Approximate values from a learned model for known or invented materials (not simulated directly):

When monoclinic Na2AuNpO6 (#12) is calculated with ML-DFT-r2SCAN, the valence-band hole effective mass is 2.33 m_e.
We ran ML-DFT-r2SCAN on tetragonal YPd5Bi2 (#139) and found that its incompressibility is 50.2 GPa.
We ran ML-r2SCAN+rVV10 with HSE06 band edges on a hexagonal AuSn(0001) contact to rhombohedral GeTe(11-20) (remark: this method failed a lab check) and found that its barrier height ΦBn is 0.64 eV.
When Hf0.61Y0.2Si0.19O1.9 glass is calculated with ML-r2SCAN+rVV10 (remark: a learned potential made the glass), the density (d) is 7.33 g cm⁻³.
When monoclinic (N2H6)(H2PO4)2 (#14) is calculated with ML-r2SCAN+rVV10, the valence-band hole effective mass is 16.6 m_e.
When rhombohedral LaNbS4 (#166) is calculated with ML-r2SCANh, the predicted energy gap is 1.45 eV.
We ran ML-DFT-HSE06 on rhombohedral FrNdTe2 (#166) and found that its optical dielectric constant is 5.85.
We ran ML-DFT-HSE06 on interstitial hydrogen in trigonal nickel(IV) oxide (#164) (remark: further charges may be stable) and found that its donor level (0/+) above Ev is 1.47 eV.
When lithium incorporated on the cadmium sublattice in monoclinic Mg2CdTe3 (#9) is calculated with ML-r2SCAN+rVV10 with HSE06 band edges (remark: further charges may be stable), the acceptor level (-/0) above Ev is 0.43 eV.
We ran ML-r2SCAN+rVV10 on monoclinic Fr2Na3GaI6 (#12) and found that its predicted energy gap is 3.29 eV.
We ran ML-r2SCAN+U on rhombohedral MgGe(BO3)2 (#148) and found that its incompressibility is 169 GPa.
We ran ML-r2SCAN+rVV10 on cubic LuMg(100) on tetragonal BaTiO3(100) (remark: this method failed a lab check) and found that its ideal work of separation (W_sep) is 3.58 J m-2.